# Predictions of a model fitted to DFT for real and hypothetical materials (not calculations)

With ML-r2SCAN, we obtain for CuCrO<sub>4</sub> (P2<sub>1</sub>/c) a conduction-band effective mass of 4.9 m₀.

With ML-r2SCAN, without spin-orbit coupling, over all directions, we obtain for Cu<sub>3</sub>GaBe<sub>10</sub>O<sub>18</sub> (P1) a conduction-band effective mass of 7.0 m₀.

Calculations on C<sub>11</sub>H<sub>13</sub>NSe (P2<sub>1</sub>) with ML-r2SCAN+rVV10 yield a conduction-band effective mass of 4.2 m₀.

With ML-r2SCAN, we obtain for Fr<sub>3</sub>(N<sub>12</sub>H<sub>12</sub>)Br (R-3m) a conduction-band effective mass of 0.64 m₀.

Calculations on BaLaAuSe3 (Cmcm) with ML-r2SCAN+rVV10, without spin-orbit coupling, over all directions yield a conduction-band effective mass of 0.72 m₀.

Calculations on BaZnOSe (Cmcm) with ML-r2SCAN yield a conduction-band effective mass of 0.30 m₀.

With ML-r2SCAN, we obtain for Cr<sub>4</sub>TiO<sub>4</sub>Se<sub>4</sub> (C2/m) a conduction-band effective mass of 1.38 m₀.

With ML-r2SCAN, we obtain for KReF<sub>8</sub> (I-4) a conduction-band effective mass of 18.8 m₀.

Calculations on K<sub>2</sub>LiTl<sub>2</sub>Rh<sub>2</sub>F<sub>11</sub> (P2<sub>1</sub>) with ML-r2SCAN yield a conduction-band effective mass of 3.8 m₀.

Calculations on ZnMgIn<sub>2</sub>Ga<sub>2</sub>O<sub>8</sub> (Pm) with ML-r2SCAN yield a conduction-band effective mass of 0.268 m₀.

With ML-r2SCAN+rVV10, we obtain for MgS<sub>2</sub>F<sub>2</sub> (P-1) a conduction-band effective mass of 1.01 m₀.

Calculations on CrCl<sub>3</sub>·6H<sub>2</sub>O (C2/c) with ML-r2SCAN+U yield a conduction-band effective mass of 15.7 m₀.

Calculations on SrTiSnO<sub>5</sub> (C2/c) with ML-r2SCAN yield a conduction-band effective mass of 0.96 m₀.

Calculations on AgNbF<sub>6</sub> (C2/m) with ML-r2SCAN yield a conduction-band effective mass of 8.3 m₀.

Calculations on Ba3La2Sb4 (P21/c) with ML-r2SCAN yield a conduction-band effective mass of 0.93 m₀.

With ML-r2SCAN, we obtain for MgCaPdO<sub>4</sub> (Imma) a conduction-band effective mass of 0.85 m₀.

Calculations on BaNa7TaTc7F49 (P-1) with ML-r2SCAN yield a conduction-band effective mass of 37 m₀.

Calculations on SrCo<sub>2</sub>S<sub>3</sub> (Cmcm) with ML-r2SCAN yield a conduction-band effective mass of 1.78 m₀.

With ML-r2SCAN, we obtain for InRuSbO<sub>6</sub> (P4<sub>2</sub>nm) a conduction-band effective mass of 5.3 m₀.

Calculations on CsLiF<sub>2</sub> (R-3m) with ML-r2SCAN yield a conduction-band effective mass of 0.51 m₀.

With ML-r2SCAN, we obtain for RbGe3O3N7 (Pca21) a conduction-band effective mass of 0.74 m₀.

With ML-r2SCAN, we obtain for BaMgSi<sub>2</sub>N<sub>4</sub> (I-4) a conduction-band effective mass of 0.69 m₀.

With ML-r2SCAN+rVV10, we obtain for C15H10Cl2O2 (P-1) a conduction-band effective mass of 6.8 m₀.

Calculations on Sr2LuTaO6 (Fm-3m) with ML-r2SCAN yield a conduction-band effective mass of 0.73 m₀.